Within ML-HSE, SrCa2GaN (space group P4/mmm, No. 123) is found to have an estimated bandgap energy of 0.00 eV.